Predictions of a model fitted to DFT for materials that may not exist

ML-r2SCAN+rVV10 with HSE06 band edges gives substitutional N on the S site in ZrS<sub>3</sub> (space group #11) (remark: further charges may be stable) a (0/−) thermodynamic transition level above the valence band edge of 1.23 eV. ML-DD-RSH-CAM gives O vacancy in Re2Sb4O13 (space group P-1) (remark: further charges may be stable) a (0/−) thermodynamic transition level above the valence band edge of 3.53 eV. ML-DD-RSH-CAM gives a N-on-O antisite defect in SrMgV<sub>3</sub>O<sub>2</sub>N<sub>5</sub> (space group #14) (remark: further charges may be stable) a (0/−) thermodynamic transition level above the valence band edge of 1.17 eV. ML-HSE predicts that substitutional Sn on the Bi site in Bi<sub>2</sub>Ge<sub>3</sub>O<sub>9</sub> (space group #176) (remark: further charges may be stable) has a (0/−) thermodynamic transition level above the valence band edge of 2.21 eV. ML-HSE predicts that Mg vacancy in Ba2MgGeSe4 (space group I-4) (remark: further charges may be stable) has a (0/−) thermodynamic transition level above the valence band edge of 0.40 eV. ML-HSE predicts that a Ba-on-Au antisite defect in BaCa<sub>4</sub>Au<sub>2</sub>O<sub>8</sub> (space group #139) (remark: further charges may be stable) has a (0/−) thermodynamic transition level above the valence band edge of 1.22 eV. ML-DD-RSH-CAM predicts that substitutional S on the P site in SrCaP<sub>2</sub> (space group #189) (remark: further charges may be stable) has a (0/−) thermodynamic transition level above the valence band edge of 0.47 eV. ML-HSE predicts that substitutional N on the Se site in AgCd<sub>2</sub>InSe<sub>4</sub> (space group #121) (remark: further charges may be stable) has a (0/−) thermodynamic transition level above the valence band edge of 0.20 eV. ML-r2SCAN with HSE06 band edges predicts that substitutional Si on the Al site in ZnAl<sub>2</sub>S<sub>4</sub> (space group #82) (remark: further charges may be stable) has a (0/−) thermodynamic transition level above the valence band edge of 3.46 eV. ML-r2SCAN with HSE06 band edges predicts that Ge vacancy in ScAuGe (space group F-43m) (remark: further charges may be stable) has a (0/−) thermodynamic transition level above the valence band edge of 0.22 eV. ML-r2SCAN with HSE06 band edges gives substitutional Fe on the Gd site in GdHf<sub>7</sub>HO<sub>15</sub> (space group #1) (remark: further charges may be stable) a (0/−) thermodynamic transition level above the valence band edge of 2.42 eV. ML-HSE gives substitutional Ca on the Na site in NaTi<sub>2</sub>N<sub>3</sub> (space group #63) (remark: further charges may be stable) a (0/−) thermodynamic transition level above the valence band edge of 1.88 eV. ML-HSE predicts that C on O's site in InBO3 (space group R-3c) (remark: further charges may be stable) has a (0/−) thermodynamic transition level above the valence band edge of 3.20 eV. ML-HSE predicts that substitutional Pd on the Bi site in Ba<sub>2</sub>CaBi<sub>2</sub> (space group #36) (remark: further charges may be stable) has a (0/−) thermodynamic transition level above the valence band edge of 0.81 eV. ML-DD-RSH-CAM gives interstitial H in CaMoO<sub>4</sub> (space group #88) (remark: further charges may be stable) a (0/−) thermodynamic transition level above the valence band edge of 5.72 eV. ML-r2SCAN+rVV10 with HSE06 band edges predicts that substitutional Li on the Cd site in MgCdHfTe<sub>4</sub> (space group #82) (remark: further charges may be stable) has a (0/−) thermodynamic transition level above the valence band edge of 0.23 eV. ML-r2SCAN with HSE06 band edges gives substitutional S on the F site in LiMg<sub>2</sub>AlF<sub>8</sub> (space group #113) (remark: further charges may be stable) a (0/−) thermodynamic transition level above the valence band edge of 5.53 eV. ML-DD-RSH-CAM predicts that substitutional Mn on the Zn site in ZnP<sub>2</sub>S<sub>6</sub> (space group #15) (remark: further charges may be stable) has a (0/−) thermodynamic transition level above the valence band edge of 2.60 eV. ML-r2SCAN with HSE06 band edges gives substitutional Li on the Hg site in Mg<sub>2</sub>HgS<sub>3</sub> (space group #43) (remark: further charges may be stable) a (0/−) thermodynamic transition level above the valence band edge of 0.68 eV. ML-DD-RSH-CAM predicts that substitutional Cu on the Ca site in ekanite (Ca<sub>2</sub>ThSi<sub>8</sub>O<sub>20</sub>) (remark: further charges may be stable) has a (0/−) thermodynamic transition level above the valence band edge of 6.32 eV. ML-r2SCAN with HSE06 band edges gives substitutional N on the O site in Gd<sub>2</sub>Cu<sub>2</sub>O<sub>2</sub>TeS (space group #99) (remark: further charges may be stable) a (0/−) thermodynamic transition level above the valence band edge of 0.00 eV. ML-HSE gives a Rh vacancy in ScRhO<sub>3</sub> (space group #148) (remark: further charges may be stable) a (0/−) thermodynamic transition level above the valence band edge of 0.92 eV. ML-r2SCAN with HSE06 band edges predicts that substitutional Zr on the Er site in NaErTe<sub>2</sub> (space group #166) (remark: further charges may be stable; 4f levels left out) has a (0/−) thermodynamic transition level above the valence band edge of 1.80 eV. ML-HSE predicts that Ge on P's site in Cu4SnP10 (space group R3m) (remark: further charges may be stable) has a (0/−) thermodynamic transition level above the valence band edge of 0.05 eV.